Estimates, from a fitted model

# ML-estimated electronic dielectric constant; ML-estimated formation enthalpy [eV per atom]; ML-estimated energy gap [eV]; ML-estimated heat conductivity [W/(cm K)]
TbEuO3 | 4.22 -3.68 3.6 0.038
Rb10Sc3Cl19 | 2.53 -2.37 5.5 0.010
Si3.2Ge0.8P2.65 | 11.3 -0.23 1.4 0.10
Ca4SbPO | 7.1 -1.83 1.6 0.018
SnAs2O7 | 3.04 -1.56 4.1 0.08
Hf0.83La0.17O1.9 | 4.33 -3.85 5.3 0.026
ZnCr2Te4 | 10.6 -0.47 0.61 0.022
LiLuClF9 | 2.04 -2.29 5.8 0.010
Nb2CoN5 | 12.3 -0.56 1.0 0.10
Rb2.55Cs0.45VS4 | 3.82 -1.31 2.3 0.0080
Ca5Zn2SeO12 | 3.17 -2.39 4.0 0.017
Pt0.7Cr0.3O2 [P4_2/mnm, #136] | 9.5 -1.02 0.9 0.24
LaTm7Ti6O24 | 4.86 -3.68 3.7 0.018
Ca3O12SrTi4 | 5.3 -3.46 3.3 0.031
LiZnF3 | 2.11 -2.86 7.8 0.036
CsC3 | 2.73 0.11 4.1 0.049
Mg0.97Cd0.03S | 5.0 -1.71 5.1 0.057
Al0.91In0.09N | 4.32 -1.48 5.1 0.20
N1.9Cu0.1 | 2.42 0.47 3.9 0.024
AgSmS2 | 7.1 -1.53 2.2 0.009